Cd$_{2}$OCl$_{2}$ (Fddd) (300 K) was studied in ML-r²SCAN, where its isotopically pure lattice thermal conductivity equals 1.54 W/(m K). The (010) facet of Fe$_{5}$CoP$_{3}$ (iron cobalt phosphide) (Amm2) was studied in ML-r2SCAN+rVV10, where its work function equals 4.53 eV. Sn$_{23}$Te$_{5}$S$_{72}$ glass was studied in ML-r2SCAN+rVV10 (remark: a learned potential made the glass), where its density equals 3.44 g/cm³. Mg2Mn10AgRh4 (I4/mmm) was studied in ML-r²SCAN, where its estimated band gap equals 0.00 eV.